Estimates from a network trained on simulations for possibly hypothetical materials (not first-principles results)

ML-r2SCAN+rVV10 run on La5AgSe8 [F-43m, #216] finished: estimated electronic band gap = 2.23 eV
ML-DFT-HSE06 run on AgLa2LiSr2Se6 [Cc, #9] finished: electronic dielectric constant = 6.07